Estimates for ideal, clean interfaces

| formula | method | remark | work of separation [J/m²] |
|---|---|---|---|
| film of Fm-3m Co(100) on P-31c Ti3O(0001) | estimated r2SCAN+rVV10 | - | 5.32 |
| film of R-3m RbLuSe2(0001) on Fm-3m PbS(111) | estimated r2SCAN+rVV10 | - | 0.96 |
| interface between Ir(001) and C40-structured NbSi2(0001) | estimated r2SCAN+rVV10 | this method has passed no lab check, and failed one on pairs that react | 5.42 |
| interface between Ni(111) and rock salt-structured HfN(110) | estimated r2SCAN+rVV10 | this method has passed no lab check, and failed one on pairs that react | 3.89 |